| compound | space group | theory | elastic stiffness constant C$_{11}$ [GPa] |
|---|---|---|---|
| Ba$_{2}$Ca$_{3}$Co$_{5}$N$_{5}$ | P2$_{1}$/m, No. 11 | ML-r²SCAN | 136 |
| La$_{2}$AgAl | Fm$\bar{3}$m, No. 225 | ML-r²SCAN | 67 |
| Mn$_{5}$Ag$_{4}$Al | P4/mmm, No. 123 | ML-r²SCAN | 123 |
| Hf$_{5}$Al$_{2}$C$_{3}$ | R$\bar{3}$m, No. 166 | ML-r²SCAN | 345 |
| GePb$_{2}$Se$_{2}$SCl$_{6}$ | Pnna, No. 52 | ML-r2SCAN+rVV10 | 38 |
| BaCu$_{3}$Ni$_{2}$ | P6/mmm, No. 191 | ML-r²SCAN | 134 |
| TlWCl6 | P-42m | ML-r2SCAN+U+rVV10 | 31 |
| Fe$_{6}$GaSn | Amm2, No. 38 | ML-r²SCAN | 216 |